Approximate values from a learned model for real and hypothetical materials (not calculations)

| Crystal | Theory | Remark | Result |
|---|---|---|---|
| non-crystalline Ga<sub>0.38</sub>As<sub>0.27</sub>S<sub>0.24</sub>Se<sub>0.11</sub> | ML-r2SCAN+D3 | a learned potential made the glass | estimated gap without tail states 1.89 eV |
| non-crystalline Te<sub>0.56</sub>As<sub>0.22</sub>Ge<sub>0.22</sub> | ML-DFT-HSE06 | a learned potential made the glass | estimated gap without tail states 1.33 eV |
| amorphous Si73Ti10Mg9La8 oxide | ML-DFT-HSE06 | a learned potential made the glass | estimated band gap including tail states 4.72 eV |
| non-crystalline Ge<sub>0.55</sub>S<sub>0.45</sub> | ML-r2SCAN+D3 | a learned potential made the glass | estimated gap without tail states 1.48 eV |
| amorphous Ga13Si6Se66S15 | ML-r2SCAN+D3 | a learned potential made the glass | estimated gap without tail states 1.45 eV |
| non-crystalline Ta<sub>0.47</sub>Si<sub>0.34</sub>Ti<sub>0.12</sub>Y<sub>0.07</sub>O<sub>2.2</sub> | ML-DFT-HSE06 | a learned potential made the glass | estimated band gap including tail states 4.64 eV |
| amorphous S72Ta28 oxynitride with 21% N | ML-DFT-r2SCAN | a learned potential made the glass | estimated band gap including tail states 2.44 eV |
| non-crystalline Se<sub>0.89</sub>Si<sub>0.11</sub> | ML-DFT-HSE06 | a learned potential made the glass | estimated gap without tail states 2.37 eV |
| non-crystalline silicon yttrium oxynitride (Y/(Si+Y) = 0.29, N/(N+O) = 0.09) | ML-DFT-r2SCAN | a learned potential made the glass | estimated band gap including tail states 4.08 eV |
| amorphous Ge45Se55 | ML-r2SCAN+D3 | a learned potential made the glass | estimated gap without tail states 1.60 eV |
| non-crystalline germanium yttrium titanium oxynitride (Y/(Ge+Y+Ti) = 0.34, Ti/(Ge+Y+Ti) = 0.08, N/(N+O) = 0.28) | ML-DFT-HSE06 | a learned potential made the glass | estimated band gap including tail states 3.65 eV |
| amorphous Se28Pt24S48 | ML-DFT-HSE06 | a learned potential made the glass | estimated gap without tail states 2.40 eV |